Estimated by a model fitted to DFT

tetragonal FePt (001) deposited on orthorhombic InPO4 (010) by ML-r2SCAN+rVV10 (remark: this method failed a lab check: work of separation) → work of separation 1.6 J/m²
tetragonal Nb5Se4 (110) deposited on polar orthorhombic ZrO2 (110) by ML-r2SCAN+rVV10 (remark: this method failed a lab check: work of separation) → work of separation 1.2 J/m²
cubic ScPt3 (111) deposited on orthorhombic NdBO3 (011) by ML-r2SCAN+rVV10 (remark: this method failed a lab check: work of separation) → work of separation 1.5 J/m²
hexagonal VB2 (10-11) deposited on face-centered cubic Pd (100) by ML-r2SCAN+rVV10 → work of separation 4.1 J/m²
tetragonal PdHg (101) deposited on hexagonal Zr (10-11) by ML-r2SCAN+rVV10 → work of separation 3.2 J/m²
cubic LuRh2 (111) deposited on trigonal SrSb2O6 (11-20) by ML-r2SCAN+rVV10 (remark: this method failed a lab check: work of separation) → work of separation 4 J/m²
cubic TaC (100) deposited on cubic MgSe2 (100) by ML-r2SCAN+rVV10 (remark: this method failed a lab check: work of separation) → work of separation 0.9 J/m²
cubic MgAu (111) deposited on rhombohedral RbTbS2 (10-14) by ML-r2SCAN+rVV10 (remark: this method failed a lab check: work of separation) → work of separation 0.9 J/m²
tetragonal Rb2HgO2 (001) deposited on cubic Rb2Te (110) by ML-r2SCAN+rVV10 → work of separation 0.2 J/m²
CuAu (101) on Mo2N (100) by ML-r2SCAN+rVV10 (remark: this method has passed no lab check, and failed one on pairs that react) → work of separation 2.7 J/m²
Fm-3m Co2FeGa(100) on P4/mmm CoPt(001) by ML-r2SCAN+rVV10 → work of separation 4.9 J/m²
orthorhombic ZnSb (100) deposited on orthorhombic SrCaGe (001) by ML-r2SCAN+rVV10 → work of separation 1.1 J/m²
t-ZrO2 (100) deposited on cubic CuI (110) by ML-r2SCAN+rVV10 → work of separation 0.5 J/m²
body-centered cubic Ta (110) deposited on cubic NaCl (110) by ML-r2SCAN+rVV10 (remark: this method failed a lab check: work of separation) → work of separation 0.6 J/m²
P-3m1 Ta2C(10-10) on P6222 NbSi2(10-10) by ML-r2SCAN+rVV10 → work of separation 4.8 J/m²
orthorhombic Zr2Se (100) deposited on hexagonal Be (10-10) by ML-r2SCAN+rVV10 → work of separation 2.1 J/m²
P63/mmc Ti3Al(10-10) on R-3m RbNdSe2(10-14) by ML-r2SCAN+rVV10 (remark: this method failed a lab check: work of separation) → work of separation 1.6 J/m²
tetragonal TaRu (101) deposited on rock-salt ThGe (100) by ML-r2SCAN+rVV10 → work of separation 3.1 J/m²
Pm-3m MgPd(100) on P42/nmc HfO2(001) by ML-r2SCAN+rVV10 (remark: this method failed a lab check: work of separation) → work of separation 1.4 J/m²
CuAu-type NbIr (101) deposited on rhombohedral IrF3 (0001) by ML-r2SCAN+rVV10 (remark: this method failed a lab check: work of separation) → work of separation 3.5 J/m²
P4/mmm TiAl(001) on Pnma PtSi(011) by ML-r2SCAN+rVV10 → work of separation 3.8 J/m²
P63/mmc AlTi4N3(0001) on Fd-3m LaRh2(111) by ML-r2SCAN+rVV10 → work of separation 3.1 J/m²
Y (0001) on ZnWO4 (010) by ML-r2SCAN+rVV10 (remark: this method failed a lab check: a work of adhesion's change between two substrates) → work of separation 2.8 J/m²
hexagonal MgB2 (10-11) deposited on hexagonal Zr3Al3C5 (0001) by ML-r2SCAN+rVV10 → work of separation 2.2 J/m²
sodalite-type Ca4Al6O13 (100) deposited on cubic KCl (100) by ML-r2SCAN+rVV10 → work of separation 0.6 J/m²
cubic TiW (110) [bcc (110)] deposited on orthorhombic KAuO2 (011) by ML-r2SCAN+rVV10 (remark: this method failed a lab check: work of separation) → work of separation 4.5 J/m²
hexagonal BaAg5 (10-10) deposited on hexagonal InN (10-10) by ML-r2SCAN+rVV10 (remark: this method failed a lab check: work of separation) → work of separation 2 J/m²
cubic Ir (111) deposited on calcium ferrite-type SrIn2O4 (001) by ML-r2SCAN+rVV10 (remark: this method failed a lab check: work of separation) → work of separation 1.8 J/m²
polar orthorhombic ZrO2 (210) deposited on orthorhombic CsS (011) by ML-r2SCAN+rVV10 → work of separation 1 J/m²
rhombohedral RbDyO2 (10-14) deposited on half-Heusler TaRuSb (110) by ML-r2SCAN+rVV10 → work of separation 1.3 J/m²
hexagonal Ti (10-11) deposited on triclinic HfZrO4 (110) [baddeleyite (110)] by ML-r2SCAN+rVV10 (remark: this method failed a lab check: work of separation) → work of separation 2.7 J/m²
P6/mmm YSi2(11-20) on Cmc21 WP2(010) by ML-r2SCAN+rVV10 → work of separation 1.1 J/m²